Estimated by a model fitted to DFT

| Crystal | Functional | Remark | Interface separation energy [J/m2] |
|---|---|---|---|
| I4/mmm TiAl3(112) on Im-3m Li(110) | estimated r2SCAN+rVV10 | - | 1.7 |
| P4/mmm PdHg(101) on C2/m In2Ge2O7(110) | estimated r2SCAN+rVV10 | this method failed a lab check: work of separation | 0.8 |
| cubic Pt(111) on top of cubic YNi2(111) | estimated r2SCAN+rVV10 | - | 4.7 |
| P6/mmm ThIr5(11-21) on I4/mcm V5Si3(101) | estimated r2SCAN+rVV10 | - | 5.8 |
| Fm-3m Al(110) on P4/nmm BiOBr(001) | estimated r2SCAN+rVV10 | this method failed a lab check: work of separation | 0.3 |
| tetragonal TbPO4(100) on top of monoclinic CaTiSiO5(100) | estimated r2SCAN+rVV10 | - | 0.9 |
| hexagonal AuSn(0001) on top of trigonal SrMg2As2(0001) | estimated r2SCAN+rVV10 | this method failed a lab check: work of separation | 1.9 |
| hexagonal Nb3Te4(10-10) on top of cubic YB12(100) | estimated r2SCAN+rVV10 | - | 1.7 |